Estimated by a model fitted to DFT

Q: What does ML-r2SCAN+rVV10 give for C15 YPt2(110) on C15 LuIr2(100)?
A: The work of separation is 3.46 J m⁻².

Q: What does ML-r2SCAN+rVV10 give for TaN-terminated ε-TaN-type TaN(11−21) covered by Be(0001) (remark: this method has passed no lab check, and failed one on pairs that react)?
A: The work of separation is 2.87 J m⁻².

Q: What does ML-r2SCAN+rVV10 give for Pnnm CuSe2(101) on Pnnm PtGe2(010)?
A: The work of separation is 1.15 J m⁻².

Q: What does ML-r2SCAN+rVV10 give for C49 ZrSi2(001) on cubic Fe4N(100)?
A: The work of separation is 3.92 J m⁻².